{"formula": "CuMgZnSiS4", "sg": "Pc, monoclinic", "xc": "ML-r2SCAN, averaged at 300 K, over all directions", "average effective mass of holes [m₀]": 2.33}
{"formula": "largely disordered Zr3Pt on an amorphous Al2O3 substrate", "xc": "ML-r2SCAN", "remark": "a learned potential made the glass; this method failed a lab check", "gate electrode EWF [eV]": 3.66}
{"formula": "BiOBr monolayer contacted by Ni(100)", "xc": "ML-r2SCAN+rVV10", "work of adhesion W_adh for rigid separation [J/m^2]": 0.70}
{"formula": "Li6Mo2O7BrF3", "sg": "P3m1, trigonal", "xc": "ML-r2SCAN", "static dielectric constant κ": 6.40}
{"formula": "ZrIrPdAl", "sg": "F-43m, cubic", "xc": "ML-r2SCAN", "modulus of rigidity (G) [GPa]": 33.5}
{"formula": "W", "sg": "Pm-3n, cubic", "case": "dilute Ni dopant", "xc": "ML-r2SCAN", "ΔH_sol (elemental solute reference) [eV]": 0.68}
{"formula": "Fr2LiAlP2", "sg": "Ibam", "xc": "ML-HSE06", "estimated band gap [eV]": 2.01}
{"formula": "LiCeMg6BHAu9", "sg": "I4/mmm, tetragonal", "xc": "ML-r2SCAN", "estimated band gap [eV]": 0.00}
{"formula": "BaLa2AlCu2", "sg": "Cmcm, orthorhombic", "xc": "ML-r2SCAN+rVV10", "bulk modulus B [GPa]": 33.6}
{"formula": "(120) Ga2Al2GeSb2Te surface", "sg": "P2_12_12, orthorhombic", "xc": "ML-r2SCAN+rVV10", "surface formation energy [J/m^2]": 0.73}
{"formula": "Mg6PdGa3", "sg": "P21/m", "xc": "ML-r2SCAN", "heat of formation [eV per atom]": -0.24}
{"formula": "WSi2N4 monolayer contacted by Au(111)", "xc": "ML-r2SCAN+rVV10 with HSE06 band edges", "remark": "this method failed a lab check", "n-type SBH [eV]": 1.56}